Surrogate-model predictions for materials that may not exist:

Task: estimate the ML-r2SCAN+rVV10 result for Ba$_{2}$LaInS$_{5}$ (Cmc2$_{1}$).
Answer: widest gap in the phonon density of states 19 cm-1